Estimated by a model fitted to DFT

Task: estimate the ML-HSE06 result for Sn on Ga's site next to interstitial F in β-Ga2O3 (C2/m).
Answer: complex binding energy ((Sn_Ga-Fᵢ)⁰ from Sn_Ga⁺ + Fᵢ⁻, positive = bound) 0.63 eV

Task: estimate the ML-estimated HSE06 result for Ag on B's site next to interstitial F in BN (F-43m) (remark: shallow levels aren't counted).
Answer: charge-state transition level (−/2−) referenced to the VBM 2.78 eV